Surrogate-model predictions

Formula  Theory  Remark  Interface separation energy [J/m²]
Pm-3m NiAl(110) on I4/mcm Co2B(101)  estimated r2SCAN+rVV10  -  4.1
Si(100) covered by ZrNi3(10-10)  estimated r2SCAN+rVV10  this method failed a lab check: work of separation  3.4